Estimates, from a fitted model

Each compound, then its ML-estimated band gap [eV]
CdSi0.6Ge0.4P2 | 2.08
Cs2AgIF2 | 3.57
BN0.97O0.03 | 5.93
Na0.95Li0.05F | 10.90
La0.4Gd0.6Cu0.4Te2 | 0.43
Gd0.81Sc1.19Te3 | 0.36
Zn0.7Sb0.3O [P63mc] | 2.89
Ho3Si3N7 | 4.05
KGdZnS3 [Cmcm] | 3.57
LiNb0.99Ta0.01O3 | 3.90
SbTeF | 1.31
RbEuSiO4 | 3.43
AsIrP | 1.03
VFe2SbO6 | 1.68
SiTeSe4 [C2/m] | 1.36
EuHg0.85Ba0.15GeSe4 [Ama2] | 2.02